Estimates for ideal, clean interfaces

Formula, Functional, Remark, Work of separation per unit area [J/m²]
cubic TiRu (100)/SiC (110) (F-43m) junction, ML-predicted r2SCAN+rVV10, this method failed a lab check: work of separation, 4.5
delafossite PtCoO2 (0001)/orthorhombic Ni2Ge (001) junction, ML-predicted r2SCAN+rVV10, -, 5.07